Estimates for ideal, clean interfaces

| crystal | theory | remark | interfacial work of separation [J/m2] |
|---|---|---|---|
| I41/a SrMoO4(101) covered by P42/nmc ZrO2(101) | ML-predicted r2SCAN+rVV10 | - | 0.8 |
| P42/ncm AuBr(001) on P-4m2 InGaP2(112) [zincblende (110)] | ML-predicted r2SCAN+rVV10 | - | 0.2 |
| P63/m Ti3Se4(10-10) on P6/mmm BaAg5(11-21) | ML-predicted r2SCAN+rVV10 | - | 1.1 |
| Fm-3m Ag(100) covered by I41md NbP(103) | ML-predicted r2SCAN+rVV10 | - | 1.9 |
| Pm-3m ScRh3(111) covered by Pm-3m ThTe(111) | ML-predicted r2SCAN+rVV10 | - | 3.8 |
| Ce(111) in contact with HfN(001) | ML-predicted r2SCAN+rVV10 | this method has passed no lab check, and failed one on pairs that react | 2.6 |
| Fd-3m HfMo2(110) on I4/mmm In(101) | ML-predicted r2SCAN+rVV10 | - | 3.1 |
| I4122 CdAs2(110) on R-3m RbErS2(10-14) | ML-predicted r2SCAN+rVV10 | - | 0.7 |
| Os(0001) on Nb-ended NbB2(0001) (aluminium diboride structure) | ML-predicted r2SCAN+rVV10 | this method has passed no lab check, and failed one on pairs that react | 6.2 |
| Sb(0001) in contact with KTaO3(110) | ML-predicted r2SCAN+rVV10 | this method failed a lab check: a work of adhesion's change between two substrates | 0.3 |
| Fm-3m Mg2Si(111) covered by Pm-3m TaIr3(110) | ML-predicted r2SCAN+rVV10 | this method failed a lab check: work of separation | 4 |
| Pnma LaRhO3(110) covered by Pm-3m SrHg(111) | ML-predicted r2SCAN+rVV10 | this method failed a lab check: work of separation | 2.7 |
| Sc(0001) in contact with VC(001) | ML-predicted r2SCAN+rVV10 | this method has passed no lab check, and failed one on pairs that react | 3.6 |
| P63/mmc Nb2AlC(0001) on P63/mmc Tm(10-11) | ML-predicted r2SCAN+rVV10 | - | 3.4 |
| Im-3m V(110) on I-42d CdSnAs2(110) | ML-predicted r2SCAN+rVV10 | this method failed a lab check: work of separation | 2.8 |
| P63/mmc Ta2AlC(0001) on Fd-3m LaPt2(111) | ML-predicted r2SCAN+rVV10 | - | 3.7 |
| Al(111) in contact with β-gallia-type Ga2O3(010) | ML-predicted r2SCAN+rVV10 | this method failed a lab check: a work of adhesion's change between two substrates | 2.2 |
| F-43m BP(110) covered by R-3m MgCN2(11-20) | ML-predicted r2SCAN+rVV10 | - | 0.7 |
| P63/m Si3N4(0001) covered by Fm-3m CaF2(111) | ML-predicted r2SCAN+rVV10 | - | 2 |
| Ca(111) on HfN(001) (rock salt structure) | ML-predicted r2SCAN+rVV10 | this method has passed no lab check, and failed one on pairs that react | 1.4 |
| I-42d CuGaSe2(110) covered by P-6m2 WC(10-10) | ML-predicted r2SCAN+rVV10 | this method failed a lab check: work of separation | 1.1 |
| Pm-3m TaIr3(111) covered by Fd-3m LaMg2(111) | ML-predicted r2SCAN+rVV10 | - | 3.4 |
| P63/mmc Hf3Al3C5(0001) on Pm-3m TaIr3(111) | ML-predicted r2SCAN+rVV10 | - | 4.8 |
| I4/mcm Mo5Si3(100) covered by Pnma NiSi(001) | ML-predicted r2SCAN+rVV10 | - | 4.3 |